# Properties predicted by machine learning for possibly hypothetical materials (not simulated directly)

When a-Zr35Cu36Ta11P18 is calculated with ML-r2SCAN (remark: a learned potential made the glass), the formation energy is -0.44 eV per atom.
We ran ML-r²SCAN+rVV10 on amorphous Si58N21C14H7 at 2.429 g/cm³ (remark: a learned potential made the glass) and found that its formation energy is -0.20 eV per atom.
When non-crystalline 55.8Al2O3-33.3TiO2-10.8La2O3 (mol%) is calculated with ML-r²SCAN+rVV10 (remark: a learned potential made the glass), the formation energy is -3.34 eV per atom.
We ran ML-r²SCAN+rVV10 on non-crystalline Zr18Te34S48 (remark: a learned potential made the glass) and found that its formation energy is -0.57 eV per atom.
We ran ML-r²SCAN+rVV10 on non-crystalline Mg0.54Zr0.29B0.17O0.363N0.675 (remark: a learned potential made the glass) and found that its formation energy is -1.85 eV per atom.
When amorphous W63Fe37 is calculated with ML-r2SCAN (remark: a learned potential made the glass), the formation energy is 0.38 eV per atom.
We ran ML-r²SCAN+rVV10 on non-crystalline 66.3SnO2-22.7Ga2O3-11SrO (mol%) (remark: a learned potential made the glass) and found that its formation energy is -1.93 eV per atom.
We ran ML-r²SCAN+rVV10 on non-crystalline 37Ga2O3-34P2O5-29In2O3 (mol%) (remark: a learned potential made the glass) and found that its formation energy is -2.17 eV per atom.
When a-W33Ir61Pt6 is calculated with ML-r2SCAN (remark: a learned potential made the glass), the formation energy is 0.00 eV per atom.
When non-crystalline Sb31As14Se55 is calculated with ML-r²SCAN+rVV10 (remark: a learned potential made the glass), the formation energy is -0.13 eV per atom.
We ran ML-r²SCAN+rVV10 on non-crystalline Ge21Se49Lu30 (remark: a learned potential made the glass) and found that its formation energy is -1.14 eV per atom.
We ran ML-r²SCAN+rVV10 on non-crystalline Si0.58Zr0.24La0.18O0.674N0.824 (remark: a learned potential made the glass) and found that its formation energy is -2.20 eV per atom.
We ran ML-r2SCAN on a-Cu52Ni31P17 (remark: a learned potential made the glass) and found that its formation energy is -0.12 eV per atom.
When non-crystalline 52ZnO-25SiO2-23WO3 (mol%) is calculated with ML-r²SCAN+rVV10 (remark: a learned potential made the glass), the formation energy is -2.19 eV per atom.
We ran ML-r²SCAN+rVV10 on amorphous Fe54Te46 oxide (remark: a learned potential made the glass) and found that its formation energy is -1.59 eV per atom.
When non-crystalline 81.3In2O3-5.6Ga2O3-7.5SnO2-5.6ZnO (mol%) is calculated with ML-r²SCAN+rVV10 (remark: a learned potential made the glass), the formation energy is -1.78 eV per atom.